ML-HSE06 with spin–orbit coupling predicts that Mg0.5625Cd0.4375S/In0.875Al0.125As0.5Sb0.5 (substrate: In0.8125Ga0.1875P(001)) (remark: this method failed a lab check) has an electron barrier from the first layer into the second of -0.28 eV.

ML-HSE06 with spin–orbit coupling gives In0.1875Al0.8125As0.125P0.875/MgSe on GaAs(001) (remark: this method failed a lab check) an electron barrier from the first layer into the second of 0.37 eV.

ML-HSE06 with spin–orbit coupling predicts that Al0.375Ga0.625As0.4375P0.5625/In0.375Ga0.625As0.25N0.75 (substrate: GaAs(001)) (remark: this method failed a lab check) has an electron barrier from the first layer into the second of -0.71 eV.

ML-HSE06 with spin–orbit coupling predicts that Al0.6875In0.3125Sb/In0.8125Al0.1875As0.75Sb0.25 (substrate: Al0.5625Ga0.4375Sb(001)) (remark: this method failed a lab check) has an electron barrier from the first layer into the second of -1.15 eV.